Estimates for ideal, clean interfaces

ML-estimated r2SCAN+rVV10 predicts that Pm-3m ZrRu(100) on P21/c La2SiO5(010) (remark: this method failed a lab check: work of separation) has a work of interfacial separation of 1.41 J m⁻². ML-estimated r2SCAN+rVV10 predicts that a monoclinic ZrTe3(001)/tetragonal Ti5Se4(100) stack has a work of interfacial separation of 0.4 J m⁻².